| Crystal | Functional | Remark | Energy of formation from the elements [eV/atom] |
|---|---|---|---|
| non-crystalline Mg0.5Al0.5O1.25 | ML-r2SCAN+rVV10 | a learned potential made the glass | -3.08 |
| amorphous Si33As14S53 | ML-r2SCAN+rVV10 | a learned potential made the glass | -0.44 |